Compound	Symmetry	Case	Method	Remark	Result
TaVCr(011) slab	Imma, orthorhombic	-	ML-r2SCAN	-	work function φ 3.80 eV
Nd2OS2	P2_1/c, monoclinic	As substituting for S	ML-HSE06	further charges may be stable; 4f levels left out	(+1/0) level relative to the valence band maximum 1.16 eV